Compound; Symmetry; Method; Reflectivity for light of wavelength 650 nm [%]
Tm3N2S; Cmmm; ML-r2SCAN meta-GGA; 28.7
In32ZrLi7Te3S21; Immm; ML-r2SCAN+rVV10; 39.9
Ni3Pd2Mg4; P-3m1; ML-r2SCAN meta-GGA; 62.9
Pd9Bi12Ti3Ba8; Amm2; ML-r2SCAN meta-GGA; 46.0